Estimates, from a fitted model

# ML-estimated fundamental band gap [electron volts]; ML-estimated volume modulus [GPa]; ML-estimated melting point [kelvins]
calcium magnesium molybdenum oxide Ca₂MgMoO₆ = 2.75, 140, 2109
barium lithium manganese nitride BaLi₃MnN₃ = 1.05, 68, 1296
Cs4Zr3O11.2Se2.8 = 4.32, 48, 1443
BaCu₁.₉₈Tl₀.₀₂SnSe₄ = 1.62, 42, 1109
(NH₄)₂GeCl₆ = 4.69, 13, 410
ordered Rb₂Te₀.₅S₀.₅ = 2.62, 15, 1008
Sr₂Ca₆Ni₃Mo₅O₂₄ = 2.08, 130, 1746
Ag₂Si₀.₇₅Ge₀.₂₅S₃ = 2.48, 55, 1049
NaAs3F10 = 5.85, 16, 430
Ge₀.₅₃Sn₀.₄₇Sb₂Te₄ = 0.38, 34, 796
Ni(GeP)₃ = 0.74, 90, 995
Ag3SBr0.7I0.3 = 1.04, 45, 900
Cu₁.₉Ag₀.₁ZnSnS₄ = 1.49, 70, 1255
NaH₃(TeSe₃)₂ = 1.83, 17, 496
holmium bismuth molybdenum oxide HoBiMo₂O₉ [#62] = 2.86, 76, 1375
iron cobalt sulfide Fe₂CoS₄ = 0.46, 79, 1299